{"compound": "VOs", "space_group": "Pm-3m", "system": "(111) surface", "method": "ML-r²SCAN", "surface energy γ [J/m²]": 3.15}
{"compound": "Ta3Re2RhSi2Be", "space_group": "P-62m", "system": "(0001) surface", "method": "ML-r²SCAN", "surface energy γ [J/m²]": 2.71}
{"compound": "CaLaAgTe2S", "space_group": "Pnma, orthorhombic", "system": "(101) surface", "method": "ML-r²SCAN", "surface energy γ [J/m²]": 0.46}
{"compound": "Hf2Nb", "space_group": "P-3m1, trigonal", "system": "(0001) surface", "method": "ML-r²SCAN", "surface energy γ [J/m²]": 1.90}
{"compound": "AgMnGaTe3", "space_group": "I-42d, tetragonal", "system": "(110) surface", "method": "ML-r²SCAN", "surface energy γ [J/m²]": 0.32}
{"compound": "Sc10Ge6N", "space_group": "P-6", "system": "(20-21) surface", "method": "ML-r²SCAN", "surface energy γ [J/m²]": 1.43}
{"compound": "LiCa7(O2)8", "space_group": "P1", "system": "(010) surface", "method": "ML-r²SCAN", "surface energy γ [J/m²]": 0.63}
{"compound": "Zr4AgSe2", "space_group": "I4/mmm", "system": "(105) surface", "method": "ML-r2SCAN+rVV10", "surface energy γ [J/m²]": 1.29}